Estimates, from a fitted model

Columns: ML-estimated formation enthalpy [eV/atom]; ML-estimated Debye temperature θ_D [K]
P63/mmc Ti4Sn | -0.30 350
LiMg2Cr3 | 0.09 391
P213 LiBrO3 | -0.73 328
SI4 | 0.08 101
FeC2 | 0.31 750
TeMoO6 | -1.48 474
ZrBr4 | -1.58 127
CrCF6 | -2.36 324
Immm Ce3Si11 | -0.46 412
Mn23Ce6 | -0.15 283
Ga0.87Bi0.13 | -0.02 205
Cd0.48Mg0.52O | -2.20 511
ScBr3 | -1.99 165
La0.96Mn0.04CoO2.992 | -2.56 410
CrCl6 | -0.71 166
LuBr3 | -2.12 136